Estimates for ideal, clean interfaces

When a film of Pb(111) on rutile-structured RuO2(101) is calculated with ML-estimated r2SCAN+rVV10 (remark: this method has passed no lab check, and failed one on pairs that react), the work of separation is 1.1 J/m². When TiAl(110) [P4/mmm] on a Cu(111) [Fm-3m] substrate is calculated with ML-estimated r2SCAN+rVV10, the work of separation is 3.21 J/m². We ran ML-estimated r2SCAN+rVV10 on Bi2O2Te(101) [I4/mmm] on a SrAu2O4(110) [I41/a] substrate and found that its work of separation is 1.68 J/m². When F-43m BAs(110) on P212121 ZnO2H2(001) is calculated with ML-estimated r2SCAN+rVV10, the work of separation is 1.79 J/m². When Tc(0001) [P63/mmc] on a LaTe(100) [Fm-3m] substrate is calculated with ML-estimated r2SCAN+rVV10, the work of separation is 2.07 J/m². We ran ML-estimated r2SCAN+rVV10 on K2PtCl6(100) [Fm-3m] on an InOF(011) [Fddd] substrate and found that its work of separation is 0.35 J/m². When Pm-3m LaPb3(111) on R-3m BaSiF6(11-20) is calculated with ML-estimated r2SCAN+rVV10 (remark: this method failed a lab check: work of separation), the work of separation is 0.46 J/m². We ran ML-estimated r2SCAN+rVV10 on InAs(100) [F-43m] on a TcP3(100) [Pnma] substrate and found that its work of separation is 1.42 J/m². We ran ML-estimated r2SCAN+rVV10 on InTe(100) [Fm-3m] on a TaC(100) [Fm-3m] substrate and found that its work of separation is 1.27 J/m². When Fe(100) [Im-3m] on a HfTe5(010) [Cmcm] substrate is calculated with ML-estimated r2SCAN+rVV10, the work of separation is 1.31 J/m². We ran ML-estimated r2SCAN+rVV10 on NaLuS2(0001) [R-3m] on a PbI2(0001) [P63mc] substrate and found that its work of separation is 0.23 J/m². When P63/mmc Tm(10-10) on Fm-3m ThSe(100) is calculated with ML-estimated r2SCAN+rVV10, the work of separation is 1.6 J/m². When NbFeSb(110) [F-43m] on a Cu2CdSiTe4(110) [I-42m] substrate is calculated with ML-estimated r2SCAN+rVV10, the work of separation is 1.63 J/m². We ran ML-estimated r2SCAN+rVV10 on Ni3N(11-21) [P6322] on a Fe(110) [Im-3m] substrate and found that its work of separation is 4.19 J/m². When NiB(111) [Cmcm] on a TiSi(001) [Pnma] substrate is calculated with ML-estimated r2SCAN+rVV10, the work of separation is 2.76 J/m². When ZrC(100) [Fm-3m] on a ZrTe(10-10) [P-6m2] substrate is calculated with ML-estimated r2SCAN+rVV10, the work of separation is 0.56 J/m².